Output of a DFT surrogate for real and hypothetical materials (not calculations):

trigonal K3RbAs2O6F2 (P-3m1)
functional: ML-HSE06
refractive index: 1.492

tetragonal VNb2Os (P42/mmc)
functional: ML-r2SCAN
states at Fermi level: 0.64 per eV per atom

Y6RuRh2Pt (R3)
functional: ML-r2SCAN
interband ε2 (2 eV): 17.2

CsTi2Ru4As2 (I4/mmm)
functional: ML-r2SCAN
wavelength (dip in reflectance): 527 nm